Estimates, from a fitted model

# ML-estimated Vickers hardness [GPa]; ML-estimated thermal conductivity κ [W/(m K)]; ML-estimated Young's modulus E [GPa]; ML-estimated bulk modulus [GPa]; ML-estimated highest optical mode frequency [cm⁻¹]
BaLuCuS3 | 2.99 1.39 84 60 290
Al4SiO4 | 10.7 7.2 159 110 800
Rb2Sn(GeTe3)2 | 1.12 0.53 20.7 16 250
K3Ni2Br3Cl4 | 0.82 1.06 22.5 19 320
YTiNb3O11 | 8.1 1.54 179 160 890
Co2.14MnGa0.86 | 6.1 20.8 219 170 280
CrCO3 | 8.8 9.6 187 120 1500
Ti0.5V0.5C (Fm-3m) | 33.5 31.9 482 260 700
Nb2SnMn3 | 8.2 7.0 202 140 300
nickel dihydride (NiH2) | 4.65 40.3 158 140 1200
Fe2MoGa4 | 5.8 4.83 179 140 300
Nd1.5Sr1.5Cu4Sn4 | 3.71 15.1 92 65 200
Ti2.4214Al1.364Cr0.1546Si0.06 | 6.5 5.3 161 120 400
Sb2Li18Ge17 | 4.10 1.76 73 44 400
VO4 | 2.36 3.20 33.3 19 1100
CoAsPt0.95Rh0.05 | 3.06 7.0 137 180 290
TbIrC | 7.4 11.2 161 190 830
YbCoPb2 | 1.92 10.2 69 65 200
EuLaAgS3 | 1.80 1.15 72 56 260
Nb2NiO2 | 10.6 15.4 265 220 570
La5Eu3O12 | 7.2 3.03 141 120 570
SmNi0.6Al0.45Ge0.96 | 5.01 10.1 132 90 310
SmAgGe | 3.53 1.99 130 90 200
Ca3Yb2Ni3B20 | 20.6 19.3 273 170 1000
B4MoRu2 | 14.6 45.9 418 300 750
Pt1.25Zr3.75Si3 | 11.5 12.3 246 160 420
Cr3Ni | 7.0 8.7 262 200 300
CuLuO3Pb | 4.65 1.75 91 79 620
NbAg2Ge2S8 | 2.08 0.69 47.8 34 470
Cr12S | 7.6 9.3 258 170 410
Sc3Sn6Pd5Pt16 | 3.79 15.4 181 180 220
Ti0.54Ta0.46C (Fm-3m) | 31.0 38.9 526 290 700